Machine-learning estimates, not calculations

Formula & Space group & System & Theory & Remark & Result \\
\hline
o-hafnium oxide & Pca2₁, #29 & W_Hf-B_Hf associate & estimated HSE06 & shallow levels aren't counted & transition level ε(4+/3+) measured from the VBM 0.18 eV \\
wurtzite GaN & P63mc & Br on N's site next to interstitial Cr & ML-HSE06 & shallow levels aren't counted & transition level ε(2+/0) measured from the VBM 2.85 eV \\